Provenance: each value below was estimated by a machine-learned model emulating the named method, and none was calculated or measured. Some random noise has been added.

With the ML-estimated r2SCAN functional, the dopant segregation energy (best interface site relative to the semiconductor interior, negative if the interface is preferred) for the Tl (hcp)/Ge(001) heterointerface hosting an extra Mn atom between lattice sites (remark: an idealized interface) works out to -1.6 eV.
Using ML-estimated HSE06, we find that the association energy (energy cost of separating the pair) for neutral defects for a defect pair of a Mo-on-La substitution and a Re-on-La substitution (Mo(La)–Re(La)) in hexagonal lanthanum(III) oxide is about -0.5 eV.
The predicted relaxed adhesion energy (work per area to split the interface, minimized over which surface keeps the impurity) for the Nb(110)/Ta-ended Ta₂B(001) (CuAl2 structure) stack with 4.5 Cl atoms per square nanometre between the layers (remark: not checked against measurements), using ML-estimated r2SCAN, is 1.49 J m-2.
Question: For the C interstitial added to a vacancy decorated with two Se on adjacent substitutional sites in germanium, what is the trapping energy (energy released when the neutral cluster binds one more neutral interstitial) in ML-estimated HSE06? Answer: 2.3 eV.
The entry for O on Ge's site next to Sr on Ge's site in diamond-cubic Ge (Fd-3m) records the ML-estimated HSE06 binding energy E_b (isolated defects minus complex) for neutral defects as about 3.2 eV.
The ML-estimated r2SCAN data give the relaxed interfacial work of separation for Ag(001) bonded to Si-ended V₃Si(111) (A15 structure) with 10.6 atoms of O per square nanometre in between (remark: not checked against measurements) as 0.6 J m-2.
Within the ML-estimated HSE06 approximation, the binding energy Eb (positive means attraction) for neutral defects for a substitutional Cu impurity at the Si site adjacent to a substitutional Be impurity at the Ge site (Cu_Si–Be_Ge) in zinc blende Si0.5Ge0.5 (F-43m, ordered arrangement of the alloy atoms) takes the value 0.43 eV.
Result for a substitutional In atom adjacent to a substitutional Ti atom in Si (elemental silicon), ML-estimated HSE06 level, Eb (isolated defects minus complex) for neutral defects: -0.3 eV.
The solute segregation energy (energy with the dopant at its preferred interface site less that with it in the semiconductor) obtained with ML-estimated r2SCAN for substitutional Ga at the boundary between Si(111) and a film of CoSi₂ (remark: an idealized interface) is -0.41 eV.
